Machine-learning estimates, not calculations

* hafnia (Pca21, no. 29), Ba dopant on a Hf site next to the Ni interstitial: surrogate HSE06 hybrid DFT pairing energy ((Ba(Hf)-Ni(i))^•• formed from Ba(Hf)^× + Ni(i)^••, positive if bound) 1.24 eV